# Predictions of a model fitted to DFT for possibly hypothetical materials (not calculations)

We ran ML-r²SCAN on CdCoCr4S8 [F-43m] and found that its density-of-states mass of conduction electrons is 2.65 m₀.
We ran ML-r2SCAN+rVV10 on Ca3HfTh2P6 [C2/m] and found that its density-of-states mass of conduction electrons is 0.67 m₀.
We ran ML-r²SCAN on tetragonal ScKr2F7 [#99] and found that its density-of-states mass of conduction electrons is 2.9 m₀.
We ran ML-r2SCAN+rVV10 on monoclinic BaPbBr4 [#12] and found that its density-of-states mass of conduction electrons is 0.90 m₀.
We ran ML-r²SCAN on monoclinic AgGaSeS [#9] and found that its density-of-states mass of conduction electrons is 0.136 m₀.
When monoclinic Li3PaIn2P2O13 [#4] is calculated with ML-r²SCAN, the density-of-states mass of conduction electrons is 23.8 m₀.
We ran ML-r²SCAN on monoclinic Cs2PbUS4 [#10] and found that its density-of-states mass of conduction electrons is 5.0 m₀.
When Na2CaP2O7 [P-1] is calculated with ML-r²SCAN, the density-of-states mass of conduction electrons is 0.53 m₀.